- TiAl (101) deposited on Pt-terminated PtCoO2 (0001): ML-r²SCAN+rVV10 (remark: this method failed a lab check) ideal work of separation (W_sep) 6.27 J/m²
- Ru (0001) deposited on TeO2 (101): ML-r²SCAN+rVV10 (remark: this method failed a lab check) ideal work of separation (W_sep) 1.49 J/m²
- Bi (0001) deposited on MgB-terminated MgB2 (10−14): ML-r²SCAN+rVV10 (remark: this method failed a lab check) ideal work of separation (W_sep) 0.88 J/m²
- Pd (001) deposited on C-terminated MoC (0001): ML-r²SCAN+rVV10 (remark: this method failed a lab check) ideal work of separation (W_sep) 5.08 J/m²
- NiAl (110) deposited on Nb2O5 (110): ML-r²SCAN+rVV10 (remark: this method failed a lab check) ideal work of separation (W_sep) 1.03 J/m²
- V (110) deposited on LiYF4 (101): ML-r²SCAN+rVV10 (remark: this method failed a lab check) ideal work of separation (W_sep) 0.77 J/m²
- Ag (001) deposited on BaO (110): ML-r²SCAN+rVV10 (remark: this method failed a lab check) ideal work of separation (W_sep) 0.86 J/m²
- Sb (0001) deposited on ZnF2 (100): ML-r²SCAN+rVV10 (remark: this method failed a lab check) ideal work of separation (W_sep) 0.22 J/m²
- Mg (0001) deposited on Mo-terminated Mo3Si (110): ML-r²SCAN+rVV10 (remark: this method failed a lab check) ideal work of separation (W_sep) 2.70 J/m²
- Al3Sc (111) deposited on HfC (110): ML-r²SCAN+rVV10 (remark: this method failed a lab check) ideal work of separation (W_sep) 3.90 J/m²
- Al (111) deposited on TaC (110): ML-r²SCAN+rVV10 (remark: this method failed a lab check) ideal work of separation (W_sep) 3.63 J/m²
- Pd (111) deposited on AlPO4 (10−12): ML-r²SCAN+rVV10 (remark: this method failed a lab check) ideal work of separation (W_sep) 0.71 J/m²
- Pt (111) deposited on YB6 (111): ML-r²SCAN+rVV10 (remark: this method failed a lab check) ideal work of separation (W_sep) 3.37 J/m²
- CuPd (110) deposited on NiGe (011): ML-r²SCAN+rVV10 (remark: this method failed a lab check) ideal work of separation (W_sep) 2.87 J/m²
- Na(110) on CaMoO4(112) (scheelite structure): ML-r²SCAN+rVV10 (remark: this method failed a lab check) ideal work of separation (W_sep) 0.75 J/m²
- In (101) deposited on Pt2Si (100): ML-r²SCAN+rVV10 (remark: this method failed a lab check) ideal work of separation (W_sep) 2.18 J/m²